# Neural-network predictions for possibly hypothetical materials (not simulated directly)

LiY2GaGe7PdRh3 (P3, trigonal) by ML-r2SCAN meta-GGA -> elastic tensor component C11 171 GPa
Cu3SbAs4 (I-42m, tetragonal) by ML-r2SCAN meta-GGA -> elastic tensor component C11 95 GPa
BaFeHf2N4 (F-43m, cubic) by ML-r2SCAN meta-GGA -> elastic tensor component C11 290 GPa
Sb2MnGe2 (C2/m) by ML-r2SCAN meta-GGA -> elastic tensor component C11 93 GPa
Nb2Re5Ru2 (P-31m, trigonal) by ML-r2SCAN meta-GGA -> elastic tensor component C11 500 GPa
Hf5TaC6 (C2/m, monoclinic) by ML-r2SCAN meta-GGA -> elastic tensor component C11 546 GPa
SrFeRhTe6 (P312, trigonal) by ML-r2SCAN+U -> elastic tensor component C11 80 GPa
Na3Ni2O6 (C2/m, monoclinic) by ML-r2SCAN meta-GGA -> elastic tensor component C11 207 GPa
V5Ni4BAs3 (I4/m) by ML-r2SCAN meta-GGA -> elastic tensor component C11 298 GPa
AsNb2Ga6 (C2/m, monoclinic) by ML-r2SCAN+rVV10 -> elastic tensor component C11 215 GPa
Sr4Ca3Zn2Si3Ir5 (P3, trigonal) by ML-r2SCAN meta-GGA -> elastic tensor component C11 125 GPa
Gd2Fe4Sn2S5O4 (P-1, triclinic) by ML-r2SCAN meta-GGA -> elastic tensor component C11 109 GPa
ErNiSn (Pnma, orthorhombic) by ML-r2SCAN meta-GGA -> elastic tensor component C11 165 GPa
BaCu2HfS4 (I222) by ML-r2SCAN meta-GGA -> elastic tensor component C11 69 GPa
Y8In3Ga4Au (Cmmm, orthorhombic) by ML-r2SCAN meta-GGA -> elastic tensor component C11 107 GPa
Zr5Ga3Si (P6_3/mcm, hexagonal) by ML-r2SCAN meta-GGA -> elastic tensor component C11 225 GPa